Surrogate-model predictions

## monoclinic hafnium dioxide, nearest-neighbor Ti_Hf–W_Hf pair
surrogate hybrid DFT (HSE06) results
binding energy (Ti_Hf^× + W_Hf^× → (Ti_Hf–W_Hf)^×, isolated defects minus complex): 0.12 eV